Task: estimate the ML-r2SCAN+rVV10 result for glassy NbBN (atomic ratio Nb:B:N = 29:56:15, 1.885 g/cc) (remark: a learned potential made the glass).
Answer: energy of formation -0.3 eV atom⁻¹

Q: What does ML-r2SCAN+rVV10 give for glassy GeTeSe (atomic ratio Ge:Te:Se = 10:49:41) (remark: a learned potential made the glass)?
A: The energy of formation is 0.0 eV atom⁻¹.

Q: What does ML-r2SCAN+rVV10 give for glassy Pb28Nb12.6O59.4 (remark: a learned potential made the glass)?
A: The energy of formation is -2.0 eV atom⁻¹.

Task: estimate the ML-r2SCAN+rVV10 result for amorphous Sn50Ga29In21 oxide (remark: a learned potential made the glass).
Answer: energy of formation -1.8 eV atom⁻¹

Q: What does ML-r2SCAN+rVV10 give for amorphous Si89Hf11 oxide (remark: a learned potential made the glass)?
A: The energy of formation is -3.0 eV atom⁻¹.

Q: What does ML-r2SCAN+rVV10 give for glassy Zr20.3Al10.4Si7.2Hf2O31.3N28.9 (remark: a learned potential made the glass)?
A: The energy of formation is -2.4 eV atom⁻¹.

Task: estimate the ML-r2SCAN+rVV10 result for amorphous P46Ta27Si19La8 oxynitride with 7% N (remark: a learned potential made the glass).
Answer: energy of formation -2.7 eV atom⁻¹

Task: estimate the ML-r2SCAN+rVV10 result for amorphous Pb37Al35Zr28 oxide (remark: a learned potential made the glass).
Answer: energy of formation -2.7 eV atom⁻¹

Q: What does ML-r2SCAN+rVV10 give for glassy Si18.8Sr10.3Ge7.7O63.2 (remark: a learned potential made the glass)?
A: The energy of formation is -2.8 eV atom⁻¹.

Q: What does ML-r2SCAN+rVV10 give for glassy Ti19.4Zr7.4W2.9Ge2.6O67.6 (remark: a learned potential made the glass)?
A: The energy of formation is -3.1 eV atom⁻¹.

Q: What does ML-r2SCAN+rVV10 give for glassy BCN (atomic ratio B:C:N = 21:67:12, 3.259 g/cc) (remark: a learned potential made the glass)?
A: The energy of formation is 0.4 eV atom⁻¹.

Task: estimate the ML-r2SCAN+rVV10 result for amorphous As61Nb39 oxynitride with 82% N (remark: a learned potential made the glass).
Answer: energy of formation -0.8 eV atom⁻¹